Machine-learning estimates, not calculations

Task: estimate the ML-predicted r²SCAN+rVV10 result for cubic ScF3(110) covered by cubic CrN(100).
Answer: work of separation 1 J/m²

Q: What does ML-predicted r²SCAN+rVV10 give for hexagonal Ru7B3(0001) covered by cubic TbMg(100)?
A: The work of separation is 4.4 J/m².

Q: What does ML-predicted r²SCAN+rVV10 give for Pmn21 Cu2ZnSiS4(010) on R-3m BaSiF6(11-20)?
A: The work of separation is 0.3 J/m².

Task: estimate the ML-predicted r²SCAN+rVV10 result for hexagonal MoC(10-10) covered by orthorhombic TaNi3(001).
Answer: work of separation 5 J/m²

Task: estimate the ML-predicted r²SCAN+rVV10 result for orthorhombic CsPbBr3(010) covered by cubic LuPd(110) (remark: this method failed a lab check: work of separation).
Answer: work of separation 1.3 J/m²

Task: estimate the ML-predicted r²SCAN+rVV10 result for cubic Mo(110) covered by hexagonal MoP(10-10).
Answer: work of separation 4.6 J/m²

Q: What does ML-predicted r²SCAN+rVV10 give for cubic LuMg(100) covered by monoclinic Pd7Se2(001)?
A: The work of separation is 4.8 J/m².

Task: estimate the ML-predicted r²SCAN+rVV10 result for 6H SiC(0001)B covered by hexagonal Ba4Ta2O9(0001).
Answer: work of separation 2 J/m²